Surrogate-model predictions

Q: What does ML-HSE06 give for a single Mg atom replacing Ga as a nearest neighbour of interstitial Ni in β-Ga2O3 (remark: shallow levels aren't counted)?
A: The transition level above valence band (+2/+1) is 0.12 eV.